Surrogate-model predictions for real and hypothetical materials

the 1L GeS/NiSi2 (111) interface was studied in ML-r2SCAN+rVV10 with HSE06 band edges (remark: this method failed a lab check), where its electron barrier equals 1.12 eV.
Within ML-r2SCAN+rVV10 with HSE06 band edges, the 1L WSSe (S side down)/Ti2CCl2 interface (remark: this method failed a lab check) is found to have an electron barrier of 0.72 eV.
the 1L PbI2/Au (111) interface was studied in ML-r2SCAN+rVV10 with HSE06 band edges (remark: this method failed a lab check), where its electron barrier equals 0.28 eV.
the 1L WSe2/Re (0001) interface was studied in ML-r2SCAN+rVV10 with HSE06 band edges (remark: this method failed a lab check), where its electron barrier equals 0.68 eV.